To the reader: each result here is what a machine-learned model estimates the named functional would give, not a calculation or measurement. Some random noise has been added.

Note that the estimated r²SCAN+rVV10 relaxed work of separation (impurity left on the energetically preferred surface) for the Fe(110)-on-Zr-ended ZrB2(0001) (aluminium diboride type) interface carrying Cl at an areal density of 7.7 nm^-2 (remark: this method has passed no lab check, and failed one on pairs that react) is 0.6 J/m².
In the estimated r2SCAN description of the Cu(111)/Cu2O(111) (cuprite type) junction incorporating 1.4e15 atoms/cm² of S (remark: not checked against measurements), the work of separation is 0.41 J/m².
In this work, the relaxed adhesion energy (work per area to split the interface, minimized over which surface keeps the impurity) for a film of Sc(0001) on In2O3(110) (bixbyite structure) with 0.27 ML of O at the interface (remark: not checked against measurements) at the estimated r2SCAN level is 5.3 J/m².
The estimated r²SCAN+rVV10 number for the work of separation (relaxed, with the impurity staying on whichever surface gives the lower energy) of Ir(111)/Ni2B(101) (CuAl2 type) with F at 0.57 monolayer coverage between film and substrate (remark: this method has passed no lab check, and failed one on pairs that react) is 1.2 J/m².
For a film of RuAl(110) on HfO2(210) (polar orthorhombic hafnia structure) with 0.78 ML of O at the interface (remark: not checked against measurements), the estimated r2SCAN relaxed interfacial work of separation is 1.96 J/m².
This section concerns the interface between Os(0001) and PdCoO2(01-12) (delafossite type) containing N at 3/4 monolayer coverage (remark: not checked against measurements), whose work of separation (relaxed separated slabs minus the joined interface, per unit area, with the impurity on its preferred side) in estimated r2SCAN is 0.10 J/m².
The estimated r²SCAN+rVV10 relaxed work of separation for the Au(111)/Sc2O3(110) (bixbyite type) boundary decorated with F at a dose of 1.2e15 cm^-2 (remark: this method failed a lab check: a work of adhesion's change between two substrates) is 1.54 J/m².
In the case of a layer of Sb(0001) on a substrate of RuB2(110) (ruthenium diboride type) with 0.62 ML of S sandwiched between them (remark: not checked against measurements), the relaxed separation work from estimated r2SCAN is 0.05 J/m².
Estimated r2SCAN | the Ag(111)/Ti-ended Ti2AlC(0001) (211 MAX type) boundary decorated with S at a dose of 3.1e14 cm^-2 (remark: not checked against measurements) | relaxed separation work | 1.54 J/m²
At the estimated r2SCAN level, the relaxed adhesion energy (work per area to split the interface, minimized over which surface keeps the impurity) for an overlayer of Os(0001) on TaN(10-11) (ε-TaN structure) with 3/4 ML of Mg at the buried interface (remark: not checked against measurements) is 2.09 J/m².
Density functional theory with estimated r2SCAN puts the relaxed separation energy per unit area for the Sn(100)/W-ended W2B(001) (CuAl2 type) interface after the addition of 7.0 atoms/nm² of Zr (remark: not checked against measurements) at 2.6 J/m².
The estimated r2SCAN functional places the interfacial work of separation for W(110) bonded to V-ended V3Si(001) (A15 type) with a sheet density of 1.0e15 S atoms per cm² in between (remark: not checked against measurements) at 1.95 J/m².
The estimated r²SCAN+rVV10 functional places the work of separation after relaxation for Mg(0001) on YOF(0001) (rhombohedral oxyfluoride type) with B at a dose of 1.0e15 cm^-2 between them (remark: this method failed a lab check: a work of adhesion's change between two substrates) at 0.76 J/m².
The estimated r²SCAN+rVV10 value of the relaxed separation energy per unit area for a layer of Au(111) on a substrate of CoSi(110) (FeSi type) with 6.2 atoms/nm² of S sandwiched between them (remark: this method has passed no lab check, and failed one on pairs that react) is 0.82 J/m².
Question: For the Mo(110)/LaScO3(100) (orthorhombic perovskite type) interface after the addition of 2.2e14 atoms/cm² of O (remark: this method failed a lab check: a work of adhesion's change between two substrates), what is the relaxed adhesion energy (work per area to split the interface, minimized over which surface keeps the impurity) in estimated r²SCAN+rVV10? Answer: 2.3 J/m².
Entry for the W(110)/MoN(10-11) (δ-MoN type) interface with N at 0.92 monolayer coverage (remark: not checked against measurements): estimated r2SCAN film-substrate work of separation (including relaxation, with the impurity remaining on the surface where it is more stable) = 2.2 J/m².
What does estimated r2SCAN give for the relaxed separation work of a layer of Cr(110) on a substrate of LaOBr(001) (matlockite type) with S impurities at 1.1e15 cm⁻² sandwiched between them (remark: not checked against measurements)? 0.1 J/m².
If estimated r²SCAN+rVV10 is used for VN(001) (rock salt type) coated with Ir(111), with Mn at an areal density of 9.8 nm^-2 at the boundary (remark: this method has passed no lab check, and failed one on pairs that react), the resulting interfacial work of separation (both surfaces relaxed, impurity retained by the one that binds it more strongly) is 4.26 J/m².
